# Output of a DFT surrogate for known or invented materials

According to ML-DFT-r2SCAN, WCu₃ in I4/mmm, #139 has a resistivity at 300 K of 10 μΩ cm.
At the ML-DFT-PBEsol level, Sc₄Ru₃Ir in I4/mmm, #139 shows a resistivity at 300 K of 5 μΩ cm.